Neural-network predictions for materials that may not exist (not calculations)

Formula	Space group	System	Functional	Remark	Result
crystalline Ta3AgN4 on top of a-HfSiO4, interfacial oxygen 4.5 nm⁻²	-	-	ML-DFT (r2SCAN)	a learned potential made the glass	unrelaxed work of separation 2.86 J/m²
ReO3/β-Ga2O3(100)	-	-	ML-r2SCAN with HSE06 band edges	this method failed a lab check	electron barrier 2.19 eV
ordered CaSe0.25S0.75	Pm-3m, No. 221	-	ML-r2SCAN+rVV10	-	shear modulus 42.9 GPa
MgRh/β-Ga2O3(001)	-	-	ML-DFT (r2SCAN)	-	interface energy -0.71 J/m²
Sr2Rh2Al	Immm, No. 71	-	ML-DFT (r2SCAN)	-	shear modulus 28.3 GPa
1L-PtSe2 in contact with Ni(111)	-	-	ML-r2SCAN+rVV10 with HSE06 band edges	this method failed a lab check	electron barrier 1.12 eV
amorphous 50.4La2O3·49.6BaO	-	-	ML-r2SCAN+rVV10	a learned potential made the glass	density 5.83 g/cm³
luzonite Cu3AsS4	-	Mo atom occupying an As lattice site (Mo_As)	ML-r2SCAN with HSE06 band edges	further charges may be stable	transition level above valence band (0/-1) 0.74 eV
Ti15Al17Ir	C2/m, No. 12	-	ML-DFT (r2SCAN)	-	predicted band gap 0.00 eV
CaTiSnO5(1 3 1) slab	Cmmm, No. 65	from the bulk band edges	ML-hybrid DFT (HSE06)	-	ionization energy 7.74 eV
amorphous 57.6SrO·29.4SiO2·13Al2O3	-	-	an ML model of a learned potential	-	density 3.67 g/cm³
Sr10La3In6Ge3N7	P4/mbm, No. 127	-	ML-DFT (r2SCAN)	-	predicted band gap 0.00 eV
TaNb4InC6	C2/m	(11-3) surface	ML-DFT (r2SCAN)	-	work function 3.75 eV
AuNb on top of a-ZrO2	-	-	ML-DFT (r2SCAN)	a learned potential made the glass; this method failed a lab check	effective work function 4.22 eV
1L-MoSSe (S side down) in contact with In(101)	-	-	ML-r2SCAN+rVV10 with HSE06 band edges	this method failed a lab check	electron barrier 0.18 eV
TaPO4(0 1 0) slab	Pnna, No. 52	-	ML-DFT (r2SCAN)	-	ionization energy 6.46 eV
Ti3AlN	P4/mbm	-	ML-DFT (r2SCAN)	-	predicted band gap 0.00 eV
amorphous 47.9La2O3·20.2Al2O3·20.2TiO2·11.8SiO2	-	-	ML-hybrid DFT (HSE06)	a learned potential made the glass	predicted gap with tail states 4.99 eV
amorphous Te86Co14 oxide	-	-	ML-r2SCAN+rVV10	a learned potential made the glass	density 5.54 g/cm³
HfGe2N4	P2/m, No. 10	Si atom occupying a Ge lattice site (Si_Ge)	ML-hybrid DFT (HSE06)	further charges may be stable	transition level above valence band (0/-1) 2.94 eV
Pt5Zr3(1 1 0) slab	C2/c, No. 15	-	ML-DFT (r2SCAN)	-	work function 4.20 eV
Tl6Ti2O6Se	C2/m, No. 12	-	ML-DFT (r2SCAN)	without LO-TO splitting	highest zone-center phonon frequency 772 cm-1
CsBiMgSe3	P21/m	(032) surface, from the bulk band edges	ML-r2SCAN+rVV10	-	ionization energy 4.89 eV
Hf5Ga3 on H-terminated diamond(001)	-	-	ML-r2SCAN with HSE06 band edges	this method failed a lab check	electron barrier 4.90 eV